Calculated results with some random noise added

Within approximate HSE06, the In_Si-N_Si complex in diamond cubic Si [Fd-3m] (remark: at or just beyond a band edge in HSE06) is found to have an energy of the 0/-1 transition below the conduction band bottom of -0.55 eV.

Within approximate HSE06, a complex of P at a Te site and a missing Te atom in zinc-blende CdTe [F-43m] (remark: the host may rearrange around P_Te–v_Te(-1)) is found to have a transition level below conduction band (+1/-1) of -0.02 eV.

Within approximate HSE06, the 1NN complex of Be on the B sublattice with the Be_B substitutional defect in bulk hexagonal BN is found to have a +1/0 transition level relative to the CBM (downward) of 5.63 eV.

Within approximate HSE06, a single Y atom replacing Hf with S at a site normally held by O as its nearest neighbour in monoclinic HfO2 (remark: S_O–Y_Hf(+7) may not be converged; the host may rearrange around S_O–Y_Hf(+5); S_O–Y_Hf(+5) may not be converged; a level of S_O–Y_Hf may be missing) is found to have a distance of the +7/+5 level below the conduction band of 4.84 eV.

La at a site normally held by Hf as a nearest neighbour of Si substituting for Hf in Hf0.5Zr0.5O2 in hafnia's polar orthorhombic form, with Hf and Zr in alternate (001) planes was studied in approximate HSE06 (remark: the host may rearrange around La_Hf–Si_Hf(+1); the host may rearrange around La_Hf–Si_Hf(+2)), where its distance of the +2/+1 level below the conduction band equals 4.87 eV.

F substituting for O paired with an O vacancy in hexagonal La2O3 [P-3m1] was studied in approximate HSE06, where its transition level below conduction band (-2/-3) equals 0.59 eV.

Within approximate HSE06, a complex of C at a N site and Mg in place of one Si atom in β-Si3N4 (remark: C_N–Mg_Si can rearrange into a lower defect) is found to have a CBM-referenced depth of ε(+2/+1) of 5.12 eV.